Surrogate-model predictions

At the ML-predicted HSE06 level, a nearest-neighbor pair of a Br_Ge substitution and a bismuth atom occupying a germanium site in Ge-I shows a binding energy (positive if they attract) (Bi_Ge(+1) + Br_Ge(0) + e⁻ → Bi_Ge–Br_Ge(0)) of 1.12 eV.

At the surrogate HSE06 level, one Mg atom in place of a host In atom and Al occupying one Ga site side by side in InGaZnO4 (P2/m) (an ordered alloy) shows a binding energy (positive if they attract) (between neutral defects) of -0.01 eV.

At the ML-estimated HSE06 level, the Ag-on-Ga substitution as a nearest neighbour of the Si-on-Sb substitution in zinc-blende GaSb shows a binding energy (attraction positive) for Ag_Ga(-2) + Si_Sb(-1) → Ag_Ga–Si_Sb(-3) of -0.54 eV.

At the ML-HSE06 level, a nearest-neighbor pair of substitutional In on the Ga sublattice and an Ag_Ga substitution in zinc-blende GaAs shows a stabilization energy of the pair in Ag_Ga(-2) + In_Ga(0) → Ag_Ga–In_Ga(-2) of -0.03 eV.

According to ML-HSE06, the first-neighbour pair formed by Hf on the C sublattice and Ni occupying one C site in diamond has a fixed-charge binding energy for Hf_C(0) + Ni_C(+1) → Hf_C–Ni_C(+1) of 2.42 eV.

At the ML-HSE06 level, the first-neighbour pair formed by the Te-on-P substitution and a single C atom replacing P in zinc-blende GaP (F-43m) shows a binding energy (positive if they attract) (C_P(-1) + Te_P(+1) → C_P–Te_P(0)) of 0.46 eV.

At the ML-predicted HSE06 level, Nb on Al's site next to interstitial K in α-Al2O3 shows a pair binding energy at total charge +1 of 0.35 eV.

According to ML-predicted HSE06, the Be interstitial in the first coordination shell of substitutional Pt on the Si site in silicon has a complex binding energy with E_F at mid-gap of 1.22 eV.

According to surrogate HSE06, a V_N vacancy paired with a vacancy on the silicon site in β-Si3N4 has a binding energy of the complex formed via v_N(-1) + v_Si(-4) → v_N–v_Si(-5) of -0.39 eV.

At the ML-HSE06 level, the Ag_Zn-Ge_Zn pair in B4 ZnO shows a charge-conserving binding energy for Ag_Zn(-1) + Ge_Zn(+2) → Ag_Zn–Ge_Zn(+1) of 1.13 eV.

According to ML-predicted HSE06, the 1NN complex of a vacant S site with the Fe_i defect in 2H-WS2 (P63/mmc) has a pair binding energy (v_S(-1) + Fe_i(0) → v_S–Fe_i(-1)) of 1.55 eV.

According to estimated HSE06, the As_O-Hf_Ga pair in β-Ga2O3 (C2/m) has a charge-conserving binding energy for As_O(+5) + Hf_Ga(+1) → As_O–Hf_Ga(+6) of -1.78 eV.